Estimates, from a fitted model

Table. ML-estimated melting point [K].
Ho3AlSe3F6 1500
Cd2InAgSe4 1300
Pr5Sn3 1900
tellurium tetrabromide (C2/c) 450
K9BiTe6 1000
Pr6Mn23 1300
MgBrI 910
Tl2SCl6 630